Calculated results with some random noise added

| Formula | Symmetry | Case | Method | Remark | Result |
|---|---|---|---|---|---|
| ferroelectric orthorhombic HfO<sub>2</sub> | - | (La<sub>Hf</sub> + Al<sub>Hf</sub>) complex | approximate HSE06 | the host may rearrange around Al_Hf–La_Hf(+1); the host may rearrange around La_Hf(+1) | binding energy (positive if they attract) (Al_Hf(0) + La_Hf(+1) → Al_Hf–La_Hf(+1)) 1.53 eV |
| GaN | - | (N<sub>i</sub> + Al<sub>Ga</sub>) complex | approximate HSE06 | - | binding energy (positive if they attract) (Fermi level at the conduction band's bottom) 0.59 eV |
| 4H-SiC | P6<sub>3</sub>mc, #186 | (H<sub>i</sub> + C<sub>i</sub>) complex | approximate HSE06 | - | binding energy (positive if they attract) (C_i(+1) + H_i(-1) → C_i–H_i(0)) 3.37 eV |
| sapphire (Al<sub>2</sub>O<sub>3</sub>) | - | (H<sub>i</sub> + C<sub>O</sub>) complex | approximate HSE06 | C_O–H_i(+5) may not be converged; the host may rearrange around C_O–H_i(+5); C_O(+4) may not be converged | binding energy (positive if they attract) (C_O(+4) + H_i(+1) → C_O–H_i(+5)) -0.89 eV |
| quartz (SiO<sub>2</sub>) | P3<sub>2</sub>21, #154 | (V<sub>O</sub> + F<sub>O</sub>) complex | approximate HSE06 | - | binding energy (positive if they attract) (F_O(+1) + v_O(0) → F_O–v_O(+1)) -0.15 eV |
| InGaZnO4 | P2/m | N on O's site next to Sn on Ga's site, an ordered alloy | approximate HSE06 | the host may rearrange around N_O–Sn_Ga(+3); the host may rearrange around N_O(+2) | binding energy (positive if they attract) (N_O(+2) + Sn_Ga(+1) → N_O–Sn_Ga(+3)) -0.38 eV |